formula & space group & case & method & remark & result \\
\hline
La$_{5}$RhTe$_{4}$ & R$\bar{3}$m, No. 166 & - & ML-r2SCAN+rVV10 & - & estimated energy gap 0.00 eV \\
amorphous Si$_{0.79}$Sc$_{0.13}$Al$_{0.08}$O$_{1.52}$N$_{0.25}$ & - & - & an ML model of a learned potential & - & mass density 2.53 g/cm³ \\
amorphous Se$_{61}$Ga$_{22}$Ge$_{17}$ & - & - & ML-r2SCAN+rVV10 & a learned potential made the glass & energy of formation ΔE$_{f}$ -0.41 eV per atom \\
monolayer ZrNCl on Cd(10-10) & - & - & ML-r2SCAN+rVV10 with HSE06 band edges & this method failed a lab check & E$_{c}$ − E$_{F}$ at the interface 0.16 eV \\
VIrPd$_{2}$ & Ama2, No. 40 & - & ML-r²SCAN & - & bulk elastic modulus 237 GPa \\
NaAuGa2Te4 & I-4 & neutral Au vacancy, Au-rich & ML-r2SCAN+rVV10 & - & defect formation energy 0.20 eV \\
a-Er$_{0.5}$Ba$_{0.5}$Se$_{0.76}$N$_{0.33}$/GaN & - & - & ML-r2SCAN with hybrid band edges & a learned potential made the glass; this method failed a lab check; 4f levels left out & electron barrier from the semiconductor into the insulator 0.75 eV \\
interface of In$_{x}$Al$_{1-x}$P (x = 0.0625) with In$_{0.125}$Ga$_{0.875}$As$_{0.75}$Sb$_{0.25}$ on a (110) GaP substrate & - & - & ML-HSE06 + SOC & this method failed a lab check & hole barrier from the first layer into the second layer -1.73 eV \\
PtTe contact to single-layer MoSSe (S side down) & - & - & ML-r2SCAN+rVV10 & - & unrelaxed interfacial cleavage energy 0.34 J m-2 \\
I-4 BAsO4(100) on P-3m1 MgI2(0001) & - & - & ML-r2SCAN+rVV10 & this method failed a lab check & work of interfacial separation 0.13 J m-2 \\
CdFCl & R3m & - & ML-r2SCAN+rVV10 & - & heat of formation -1.93 eV per atom \\
crystalline IrNi on amorphous Al2O3 & - & - & ML-r²SCAN & a learned potential made the glass; this method failed a lab check & effective gate work function φ$_{m}$,eff 5.13 eV \\